compound	space group	theory	result
Ba2BiNbO6	R-3, no. 148	ML-r2SCAN meta-GGA	hole mass 0.45 m_e
Mn6CdCl10	P-1	ML-r²SCAN+rVV10	hole mass 4.1 m_e
MnSiAs2O6	P21/c	ML-r²SCAN+U	hole mass 8.1 m_e
ZnSiAs2	P-42c, no. 112	ML-r²SCAN+rVV10	hole mass 0.316 m_e
Y6PtBr10	P-1, no. 2	ML-r²SCAN+rVV10	hole mass 1.24 m_e
K2Nb2SnTe3O16	C2, no. 5	ML-r2SCAN meta-GGA	hole mass 3.7 m_e
Sr2BeN2	I4/mmm	ML-r2SCAN meta-GGA	hole mass 1.12 m_e
KIn7S9	Pmmn, no. 59	ML-r²SCAN+rVV10	hole mass 1.61 m_e
Li6WN4	Cm, no. 8	ML-r2SCAN meta-GGA	hole mass 2.39 m_e
Na2VPN4	I-4, no. 82	ML-HSE06 with spin-orbit coupling where it matters, averaged at 300 K, over all directions	mean hole mass in HSE06 1.66 mₑ
NaPdF3	P21/m	ML-r2SCAN meta-GGA	hole mass 2.73 m_e
Ba2Ag2CoO2Se2	I4/mmm, no. 139	ML-r2SCAN meta-GGA	hole mass 1.04 m_e
Li4SiO4	Cmcm, no. 63	ML-r2SCAN meta-GGA	hole mass 3.9 m_e
MgGa2SnN4	Pmn2_1, no. 31	ML-r2SCAN meta-GGA	hole mass 1.34 m_e
Ba2TiOF6	Cc, no. 9	ML-r2SCAN meta-GGA	hole mass 10.0 m_e
Na4Y4Sn4Se3S9	P-1, no. 2	ML-r2SCAN meta-GGA	hole mass 0.51 m_e
CuHg3AlO5	P2_1, no. 4	ML-r²SCAN+rVV10	hole mass 2.46 m_e
Ag2WO4	I-42m, no. 121	ML-r²SCAN+rVV10	hole mass 1.94 m_e
LiHfCr4CuRu2Se11	Pnma, no. 62	ML-r²SCAN+rVV10	hole mass 1.63 m_e
Au2SnSeS2	Cmc2_1, no. 36	ML-r²SCAN+rVV10	hole mass 0.93 m_e
Si2C3H6	R-3c, no. 167	ML-r2SCAN meta-GGA	hole mass 1.91 m_e
DyGa9AsO16	P1, no. 1	ML-r2SCAN meta-GGA	hole mass 11.3 m_e
Cd2Cl3F	C2, no. 5	ML-r²SCAN+rVV10	hole mass 2.47 m_e
Ba6NP2Cl3	C2/m, no. 12	ML-r²SCAN+rVV10	hole mass 5.9 m_e
MnWMoO6	Pc, no. 7	ML-r²SCAN+U	hole mass 3.21 m_e
ZnAl2SnO6	Pc, no. 7	ML-r2SCAN meta-GGA	hole mass 4.7 m_e
Ti3Si5O16	P1, no. 1	ML-r2SCAN meta-GGA	hole mass 7.7 m_e
Ca10(O2)(PO4)6	P-3, no. 147	ML-r2SCAN meta-GGA	hole mass 16.5 m_e
6H-perovskite Ba3HoRu2O9	-	ML-r2SCAN meta-GGA	hole mass 6.1 m_e
CsTlGeS3	P-1, no. 2	ML-r²SCAN+rVV10	hole mass 1.69 m_e
C14H13ClO3	P-1	ML-r²SCAN+rVV10	hole mass 9.8 m_e
HgScSe2F	P4/mmm, no. 123	ML-r2SCAN meta-GGA	hole mass 0.42 m_e